1. β-Al0.5In0.25Ga1.25O3/β-Ga0.75Al1.25O3 heterojunction (substrate: β-AlGaO3(001)): an ML model of a dielectric-dependent hybrid + spin-orbit coupling (remark: this method failed a lab check) valence band discontinuity ΔE_v (positive if higher in β-Al0.5In0.25Ga1.25O3) 0.33 eV
2. VRh2Be [Fm-3m, No. 225], (331)-oriented surface: ML-r2SCAN electron work function 4.54 eV
3. MnIrSb [F-43m]: ML-r2SCAN plasma energy ħω_p 5.05 eV
4. In0.125Al0.875P/AlAs0.8125P0.1875 on GaAs(001): ML-HSE06 + spin-orbit coupling (remark: this method failed a lab check) conduction band discontinuity ΔE_c (positive if higher in AlAs0.8125P0.1875) 0.23 eV